# Properties predicted by machine learning for known or invented materials (not first-principles results)

We ran ML-r2SCAN with HSE06 band edges on interstitial H in Li3BN2 in P21/c (in the growth that favours it most) (remark: further charges may be stable) and found that its formation energy at the VBM for charge state -1 is 4.77 eV.
We ran ML-DFT (r2SCAN) on CaMgMn2Be2P4 in P3m1, no. 156 and found that its frequency of the highest phonon mode is 558 cm-1.
We ran ML-DFT (r2SCAN) on Au3Ge in I4/mcm, no. 140 and found that its ρ × λ (worst axis) is 19.7 ×10⁻¹⁶ Ω m².
When Na2PuInS4 in P2/m, no. 10 is calculated with ML-r2SCAN+rVV10 shifted to the HSE06 gap, the direct absorption edge (α = 10 μm⁻¹) is 2.95 eV.
When Na2CaTiO4 in I-42m, no. 121 is calculated with ML-hybrid DFT (HSE06), the total magnetic moment per atom is 0.000 μB/atom.
When SrRh3Zn2 in P6/mmm is calculated with ML-DFT (r2SCAN), the ε2^inter(1.25 eV) is 38.3.
When a neutral missing Zr atom (VZr) in ZrWGe in Pnma, no. 62 (in the zirconium-rich limit) is calculated with ML-DFT (r2SCAN), the ΔM_net is 0.00 μB.
We ran ML-r2SCAN+rVV10 and r2SCAN on Y6Sn2Ge7O27 in P-6m2 and found that its electron Fröhlich coupling constant is 2.12.
When Al0.1875Ga0.8125As0.8125Sb0.1875/In0.3125Ga0.6875P on AlAs0.875Sb0.125(001) is calculated with ML-HSE06+SOC, the estimated Eg(In0.3125Ga0.6875P) is 1.75 eV.
When MgRu2Cu2 in P4/mbm is calculated with ML-DFT (r2SCAN), the intensity reflection coefficient at 633 nm is 64.6 %.
When Hg2P3I in C2/c, no. 15 (T = 300 K) is calculated with ML-DFT (r2SCAN), the phonon thermal conductivity for a grain size of 100 nm is 1.29 W m⁻¹ K⁻¹.
When Sr3BiPCl6 in Pcca, no. 54 (T = 300 K) is calculated with ML-r2SCAN+rVV10, the phononic part of the thermal conductivity is 0.83 W m⁻¹ K⁻¹.
We ran ML-HSE06+SOC on the InP0.1875As0.8125/GaSb0.75As0.25 heterojunction on a (001) Al0.5Ga0.5As0.25Sb0.75 substrate and found that its estimated Eg(InAs0.8125P0.1875) is 0.477 eV.
When SrHfMg2CoRh2 in Cm, no. 8 is calculated with ML-DFT (r2SCAN), the highest plasma frequency ωp in any direction is 2.94 eV.
When MnHfCl6 in P-31c, no. 163 is calculated with ML-r2SCAN+U+rVV10, the saturation magnetisation μ_0M_s is 0.003 T.
When a N-for-Se substitution (NSe) in zinc diselenide in P21/c, no. 14 is calculated with ML-hybrid DFT (HSE06) (remark: further charges may be stable), the (0/-) thermodynamic transition level below the conduction band edge is 1.45 eV.
When In8GaCo2Ni6Pt3 in Immm, no. 71 is calculated with ML-DFT (r2SCAN), the plasmonic quality factor −ε1/ε2 at 633 nm is 0.25.
We ran ML-DFT (r2SCAN) on HfZrV4In3N3 in P-3m1 and found that its DOS at EF is 0.451 per eV per atom.
We ran ML-DFT (r2SCAN) on Sr2YInS5 in Cmc21, no. 36 and found that its piezoelectric stress coefficient e33 maximized over crystal orientation is 0.46 C m⁻².
We ran ML-r2SCAN shifted to the HSE06 gap+SOC on Cd3H3BrCl2F6 in P1 and found that its long-wavelength refractive index is 1.66.
When CaNi2(PO4)2 in R-3 is calculated with ML-DFT (r2SCAN), the bulk modulus divided by modulus of rigidity is 1.76.
When Fr14Sn2Te9 in P-1, no. 2 is calculated with ML-r2SCAN+rVV10, the atomisation energy per atom is 2.79 eV/atom.
We ran ML-DFT (r2SCAN) on ScRhBe in Cmcm, no. 63 and found that its modulus of elasticity in tension is 132 GPa.
When PbGa2I6 in R3, no. 146 is calculated with ML-r2SCAN+rVV10 shifted to the HSE06 gap, the long-wavelength refractive index is 2.27.